Neural-network predictions for materials that may not exist (not simulated directly):

Rh5PtGa6 (Immm), (323) surface by ML-DFT-r2SCAN → r²SCAN adsorption energy of S -1.13 eV
ordered Mg0.8Cd0.2Po (11-20) (P3m1, trigonal) by ML-BEEF-vdW, on RPBE's structures → ΔE_ads of C* (DFT, BEEF-vdW) 4.51 eV
Mg1 Pt1 (131) (C2/m, monoclinic) by an ML model of the study of adsorption in HSE06 (starting from r2SCAN's structures) → E_ads(Cl) from HSE06 -1.50 eV
Ag1 Ca4 Pt2 (10-11) (R-3m, rhombohedral) by ML-RPBE → H adsorption energy (RPBE) -0.35 eV
BeGa2O4 (P21), (10-1) surface by ML-RPBE → N adsorption energy (RPBE) 2.50 eV
K1 O6 Rh3 (110) (P-4, tetragonal) by an ML model of the study of adsorption in HSE06 (starting from r2SCAN's structures) → E_ads(F) from HSE06 0.09 eV
SrYCuSe3 (Cmcm), (130) surface by ML-BEEF-vdW, on RPBE's structures → ΔE_ads of H* (DFT, BEEF-vdW) 1.29 eV
Co1 Ga1 Mn1 Ni1 (100) (I-4m2, tetragonal) by an ML model of the study of adsorption in HSE06+D4 (starting from r2SCAN's structures) → S* adsorption energy ΔE_ads (hybrid DFT, HSE06+D4) -2.64 eV
Ag1 Bi1 Pt1 (001) (Pmm2, orthorhombic) by ML-DFT-r2SCAN → r²SCAN adsorption energy of H -0.06 eV
N2 Ta1 Ti3 (10-10) (P63/mmc, hexagonal) by ML-BEEF-vdW, on RPBE's structures → ΔE_ads of O* (DFT, BEEF-vdW) -3.04 eV
S3 Sc1 Zr1 (0001) (P-6c2, hexagonal) by ML-RPBE → ΔE_ads(OH) at the RPBE level -1.40 eV
Rh5Bi4 (Cmce), (010) surface by ML-RPBE → N adsorption energy (RPBE) 1.14 eV